Values estimated by a neural network for possibly hypothetical materials (not calculations).

formula & symmetry & method & remark & result \\
\hline
orthorhombic Ni$_4$AgZn$_4$Al(1 1 0) surface & Cmcm & ML-r2SCAN & - & adsorption energy of OH by r2SCAN -0.69 eV \\
Ge channel with a TiO$_{1.45}$N$_{0.36}$ dielectric & - & ML-r²SCAN with hybrid band edges & a learned potential made the glass; this method failed a lab check & electron barrier 0.79 eV \\